These calculated values have been blurred a little, so none is exact.

For the MgS/InxGa1−xP (x = 0.3125) heterojunction, (110) orientation, at the in-plane lattice constant of GaAs (remark: this method failed a lab check: barrier for electrons), the conduction band discontinuity ΔEc (positive if higher in In0.3125Ga0.6875P) at the approximate HSE06 + spin-orbit coupling level of theory is about -0.36 eV.
The short answer is that the approximate HSE06 + spin-orbit coupling conduction band discontinuity ΔEc (positive if higher in Al0.9375Ga0.0625As) for Ge/Al0.9375Ga0.0625As on GaAs(110) (remark: this method failed a lab check: barrier for electrons) is about 0.23 eV.
The short answer is that the approximate dielectric-dependent hybrid + spin-orbit coupling conduction band discontinuity ΔEc (positive if higher in KTaO3) for the LaxBi1−xScO3 (x = 0.5)/KTaO3 heterojunction, (001) orientation, at the in-plane lattice constant of La0.5Bi0.5ScO3 (remark: this method failed a lab check: barrier for electrons) is about -1.10 eV.
For the conduction band discontinuity ΔEc (positive if higher in InP) of the In0.4375Al0.5625As0.5P0.5/InP heterojunction, (001) orientation, at the in-plane lattice constant of In0.375Ga0.625As, approximate HSE06 + spin-orbit coupling yields about -0.44 eV.
The value we adopt for the approximate dielectric-dependent hybrid + spin-orbit coupling conduction band discontinuity ΔEc (positive if higher in PbGeO3) of the NaTaO3/PbGeO3 heterojunction, (001) orientation, at the in-plane lattice constant of LaAlO3 (remark: this method failed a lab check: barrier for electrons) is -2.12 eV.
In the approximate HSE06 + spin-orbit coupling description of the InxGa1−xP (x = 0.875)/InAs1−xPx (x = 0.3125) heterojunction, (001) orientation, at the in-plane lattice constant of InP, the conduction band discontinuity ΔEc (positive if higher in InAs0.6875P0.3125) is about -0.2 eV.
For the conduction band discontinuity ΔEc (positive if higher in Si0.34375Ge0.5625Sn0.09375) for the Si1−xSnx (x = 0.125)/Si0.34375Ge0.5625Sn0.09375 heterojunction, (001) orientation, at the in-plane lattice constant of Ge, the approximate HSE06 + spin-orbit coupling value is 0.46 eV.
If approximate HSE06 + spin-orbit coupling is used for the MgS/In0.375Al0.5625Ga0.0625P heterojunction, (110) orientation, at the in-plane lattice constant of GaAs (remark: this method failed a lab check: barrier for electrons), the resulting conduction band discontinuity ΔEc (positive if higher in In0.375Al0.5625Ga0.0625P) is -0.2 eV.
The short answer is that the approximate HSE06 + spin-orbit coupling conduction band discontinuity ΔEc (positive if higher in In0.1875Ga0.8125Sb) for the InxAl1−xSb (x = 0.5625)/InxGa1−xSb (x = 0.1875) heterojunction, (110) orientation, at the in-plane lattice constant of InAs0.5625Sb0.4375 is about -0.51 eV.
Question: For the BaSnO3/LaInO3 heterojunction, (001) orientation, at the in-plane lattice constant of LaInO3 (remark: this method failed a lab check: barrier for electrons), what is the conduction band discontinuity ΔEc (positive if higher in LaInO3) in approximate dielectric-dependent hybrid + spin-orbit coupling? Answer: 2.37 eV.
This section concerns Si0.59375Ge0.40625/Si0.375Ge0.625 on Si0.75Ge0.25(001), whose conduction band discontinuity ΔEc (positive if higher in Si0.375Ge0.625) in approximate HSE06 + spin-orbit coupling is 0.10 eV.
The approximate HSE06 + spin-orbit coupling result for the conduction band discontinuity ΔEc (positive if higher in GaAs) of the In0.25Ga0.75As0.6875P0.3125/GaAs heterojunction, (001) orientation, at the in-plane lattice constant of GaAs is about 0.33 eV.
Going by approximate HSE06 + spin-orbit coupling, the conduction band discontinuity ΔEc (positive if higher in Cd0.0625Mg0.9375Se) for the InP/CdxMg1−xSe (x = 0.0625) heterojunction, (110) orientation, at the in-plane lattice constant of InP (remark: this method failed a lab check: barrier for electrons) should be about 0.6 eV.
For the conduction band discontinuity ΔEc (positive if higher in GaAs0.8125P0.1875) of the Al0.6875Ga0.3125As0.5625P0.4375/GaAs1−xPx (x = 0.1875) heterojunction, (001) orientation, at the in-plane lattice constant of AlAs0.625P0.375, approximate HSE06 + spin-orbit coupling yields about 0.24 eV.
